# Output of a DFT surrogate for materials that may not exist (not calculations)

Task: estimate the ML-r2SCAN result for a-HfO2 covered by WLu (remark: a learned potential made the glass).
Answer: unrelaxed work of separation 3.66 J/m²

Q: What does ML-r2SCAN give for BiMo on amorphous SiO2 (remark: a learned potential made the glass)?
A: The unrelaxed work of separation is 0.04 J/m².